ML-HSE06 + spin-orbit coupling predicts that the junction between AlAs and Zn0.3125Cd0.6875S0.75Se0.25, (001) orientation, at the in-plane lattice constant of GaP (remark: this method failed a lab check) has a conduction band step from AlAs to Zn0.3125Cd0.6875S0.75Se0.25 of -0.39 eV.
ML-HSE06 + spin-orbit coupling predicts that MgS/In0.4375Al0.375Ga0.1875As on GaSb(001) (remark: this method failed a lab check) has a conduction band step from MgS to In0.4375Al0.375Ga0.1875As of -0.81 eV.
ML-HSE06 + spin-orbit coupling predicts that the junction between Cd0.8125Zn0.1875Se and In0.5625Al0.25Ga0.1875As, (001) orientation, at the in-plane lattice constant of In0.25Ga0.75As (remark: this method failed a lab check) has a conduction band step from Zn0.1875Cd0.8125Se to In0.5625Al0.25Ga0.1875As of 0.29 eV.
ML-HSE06 + spin-orbit coupling predicts that the junction between GaSb0.75P0.25 and In0.1875Ga0.8125As0.375Sb0.625, (001) orientation, at the in-plane lattice constant of InP (remark: this method failed a lab check) has a conduction band step from GaP0.25Sb0.75 to In0.1875Ga0.8125As0.375Sb0.625 of -0.29 eV.
ML-HSE06 + spin-orbit coupling predicts that Al0.4375Ga0.5625As/Zn0.5625Cd0.4375S on AlAs0.375P0.625(001) (remark: this method failed a lab check) has a conduction band step from Al0.4375Ga0.5625As to Zn0.5625Cd0.4375S of -0.59 eV.
ML-HSE06 + spin-orbit coupling predicts that the junction between GaSb0.5As0.5 and Al0.1875Ga0.8125As0.6875P0.3125, (001) orientation, at the in-plane lattice constant of GaAs (remark: this method failed a lab check) has a conduction band step from GaAs0.5Sb0.5 to Al0.1875Ga0.8125As0.6875P0.3125 of 0.08 eV.
ML-HSE06 + spin-orbit coupling predicts that the junction between In0.0625Ga0.9375As0.5Sb0.5 and In0.3125Al0.6875As0.5P0.5, (001) orientation, at the in-plane lattice constant of GaAs (remark: this method failed a lab check) has a conduction band step from In0.0625Ga0.9375As0.5Sb0.5 to In0.3125Al0.6875As0.5P0.5 of -0.01 eV.
ML-HSE06 + spin-orbit coupling predicts that the junction between In0.4375Ga0.5625As0.5625P0.4375 and Al0.625In0.375P, (110) orientation, at the in-plane lattice constant of InP (remark: this method failed a lab check) has a conduction band step from In0.4375Ga0.5625As0.5625P0.4375 to In0.375Al0.625P of 0.44 eV.
ML-HSE06 + spin-orbit coupling predicts that the junction between Ga0.1875Al0.8125P and Al0.625In0.375P, (001) orientation, at the in-plane lattice constant of Al0.8125Ga0.1875P (remark: this method failed a lab check) has a conduction band step from Al0.8125Ga0.1875P to In0.375Al0.625P of 0.02 eV.
ML-HSE06 + spin-orbit coupling predicts that the junction between Ga0.375In0.625Sb and MgTe0.75Se0.25, (001) orientation, at the in-plane lattice constant of In0.5625Ga0.4375Sb (remark: this method failed a lab check) has a conduction band step from In0.625Ga0.375Sb to MgSe0.25Te0.75 of 1.07 eV.
ML-HSE06 + spin-orbit coupling gives the junction between Ga0.6875In0.3125As and Al0.75Ga0.25As0.1875Sb0.8125, (001) orientation, at the in-plane lattice constant of GaAs (remark: this method failed a lab check) a conduction band step from In0.3125Ga0.6875As to Al0.75Ga0.25As0.1875Sb0.8125 of 0.37 eV.
ML-HSE06 + spin-orbit coupling gives CdS0.375Se0.5625Te0.0625/In0.25Ga0.75As0.6875Sb0.3125 on InP(001) (remark: this method failed a lab check) a conduction band step from CdS0.375Se0.5625Te0.0625 to In0.25Ga0.75As0.6875Sb0.3125 of 0.21 eV.
ML-HSE06 + spin-orbit coupling gives the junction between AlSb0.3125As0.6875 and Al0.9375In0.0625P, (110) orientation, at the in-plane lattice constant of GaAs (remark: this method failed a lab check) a conduction band step from AlAs0.6875Sb0.3125 to In0.0625Al0.9375P of -0.02 eV.
ML-HSE06 + spin-orbit coupling predicts that the junction between Ga0.75In0.25As and In0.125Al0.125Ga0.75P, (001) orientation, at the in-plane lattice constant of AlAs0.5P0.5 (remark: this method failed a lab check) has a conduction band step from In0.25Ga0.75As to In0.125Al0.125Ga0.75P of 0.34 eV.
ML-HSE06 + spin-orbit coupling gives the junction between Ge0.1875Si0.8125 and CdS, (110) orientation, at the in-plane lattice constant of Ge (remark: this method failed a lab check) a conduction band step from Si0.8125Ge0.1875 to CdS of -0.30 eV.
ML-HSE06 + spin-orbit coupling predicts that In0.75Ga0.25As/In0.5Al0.5As0.25Sb0.75 on GaAs0.5625Sb0.4375(001) (remark: this method failed a lab check) has a conduction band step from In0.75Ga0.25As to In0.5Al0.5As0.25Sb0.75 of 0.92 eV.